Surrogate-model predictions

[ML-r²SCAN+rVV10] P63/mmc Mo2GaC(0001) on Pm-3m VRh3(111): work of separation = 5.46 J/m²
[ML-r²SCAN+rVV10] Ti₂GaN(0001) on top of Ru₂B₃(101̄1): work of separation = 6.01 J/m²